# Surrogate-model predictions for real and hypothetical materials (not simulated directly)

NiScCu2Ga2 in P-3m1, no. 164 was studied in ML-DFT-r2SCAN, where its reflectance (dip in reflectance) equals 42 %.